Estimated by a model fitted to DFT

ML-r2SCAN+rVV10 run on film of hexagonal TaSi₂(0001) on antiperovskite Ti₃AlC(100) finished: work of separation = 4.13 J/m^2
ML-r2SCAN+rVV10 run on film of rhombohedral HgIn(112̄0) on cubic InSb(100) (remark: this method failed a lab check: work of separation) finished: work of separation = 0.93 J/m^2
ML-r2SCAN+rVV10 run on Pnnm FeSe2(101) on F-43m InP(110) finished: work of separation = 0.87 J/m^2
ML-r2SCAN+rVV10 run on Pm-3m ZrIr3(110) on Pa-3 CuS2(110) finished: work of separation = 3.85 J/m^2
ML-r2SCAN+rVV10 run on Fd-3m HfMo2(111) on P-3m1 SrMg2Sb2(0001) (remark: this method failed a lab check: work of separation) finished: work of separation = 2.48 J/m^2
ML-r2SCAN+rVV10 run on Pnma FeB(110) on Fd-3m MgRh2O4(110) (remark: this method failed a lab check: work of separation) finished: work of separation = 3.23 J/m^2
ML-r2SCAN+rVV10 run on Fm-3m Rh(110) on Fm-3m NaCl(110) (remark: this method failed a lab check: work of separation) finished: work of separation = 0.87 J/m^2
ML-r2SCAN+rVV10 run on film of CsCl-type PrCd(111) on hexagonal WN(101̄0) finished: work of separation = 2.22 J/m^2
ML-r2SCAN+rVV10 run on film of face-centered cubic Ag(111) on rhombohedral B₁₃C₂(0001) finished: work of separation = 2.24 J/m^2
ML-r2SCAN+rVV10 run on film of hexagonal CdS(101̄0) on orthorhombic RuSb₂(101) finished: work of separation = 1.01 J/m^2
ML-r2SCAN+rVV10 run on film of orthorhombic SiS₂(010) on cubic GaP(100) finished: work of separation = 0.34 J/m^2
ML-r2SCAN+rVV10 run on film of cubic ZnS(110) on skutterudite IrSb₃(110) finished: work of separation = 0.68 J/m^2
ML-r2SCAN+rVV10 run on film of hexagonal Co(0001) on trigonal SrSb₂O₆(112̄0) (remark: this method failed a lab check: work of separation) finished: work of separation = 2.37 J/m^2
ML-r2SCAN+rVV10 run on film of tetragonal CoPt(100) on cubic Ba₃SnO(100) finished: work of separation = 2.43 J/m^2
ML-r2SCAN+rVV10 run on film of cubic SrHg(110) on sulvanite-type Cu₃VSe₄(110) (remark: this method failed a lab check: work of separation) finished: work of separation = 1.52 J/m^2
ML-r2SCAN+rVV10 run on film of tetragonal Ba₂ZnN₂(001) on lorándite TlAsS₂(001) finished: work of separation = 0.7 J/m^2
ML-r2SCAN+rVV10 run on P63/mmc Sr(10-10) on P-3m1 SrMg2Bi2(10-11) (remark: this method failed a lab check: work of separation) finished: work of separation = 0.71 J/m^2
ML-r2SCAN+rVV10 run on film of fcc Cu(100) on half-Heusler VFeSb(110) (remark: this method failed a lab check: work of separation) finished: work of separation = 2.9 J/m^2
ML-r2SCAN+rVV10 run on film of monoclinic Pt₅Se₄(001) on β-ZrMo₂O₈(001) (remark: this method failed a lab check: work of separation) finished: work of separation = 0.42 J/m^2
ML-r2SCAN+rVV10 run on film of pyrite-type PtAs₂(110) on tetragonal SrS₂(112) finished: work of separation = 1.11 J/m^2
ML-r2SCAN+rVV10 run on film of orthorhombic BaPd(010) on orthorhombic NbB(010) finished: work of separation = 2.06 J/m^2
ML-r2SCAN+rVV10 run on film of cubic Nb₃Sn(110) on monoclinic TiS₃(001) (remark: this method failed a lab check: work of separation) finished: work of separation = 3.53 J/m^2
ML-r2SCAN+rVV10 run on film of cubic ScPt₃(100) on cubic HfW₂(100) finished: work of separation = 5.55 J/m^2
ML-r2SCAN+rVV10 run on film of orthorhombic Ir₃Si₄(100) on orthorhombic BaPdS₂(110) (remark: this method failed a lab check: work of separation) finished: work of separation = 1.16 J/m^2
ML-r2SCAN+rVV10 run on Pm-3m ScAl3(110) on P4/nmm Ta2Se(001) finished: work of separation = 0.94 J/m^2
ML-r2SCAN+rVV10 run on film of orthorhombic ZrGe₂(010) on cubic ScAuSn(110) (remark: this method failed a lab check: work of separation) finished: work of separation = 2.3 J/m^2
ML-r2SCAN+rVV10 run on Fd-3m MgCu2(111) on Fm-3m Ag(100) finished: work of separation = 2.38 J/m^2
ML-r2SCAN+rVV10 run on film of chalcopyrite MgGeAs₂(100) on cubic SiGe(110) finished: work of separation = 1.5 J/m^2
ML-r2SCAN+rVV10 run on film of tetragonal CoGa₃(001) on B₂₇-TiB(001) finished: work of separation = 4.07 J/m^2
ML-r2SCAN+rVV10 run on film of hexagonal TiSe(101̄0) on half-Heusler YPtSb(100) (remark: this method failed a lab check: work of separation) finished: work of separation = 1.64 J/m^2
ML-r2SCAN+rVV10 run on R-3m PdCoO2(0001) on R-3m YOF(01-12) (remark: this method failed a lab check: work of separation) finished: work of separation = 1.56 J/m^2
ML-r2SCAN+rVV10 run on Ru(0001)/Nb-terminated Nb₂AlC(0001) (211 MAX type) (remark: this method has passed no lab check, and failed one on pairs that react) finished: work of separation = 5.87 J/m^2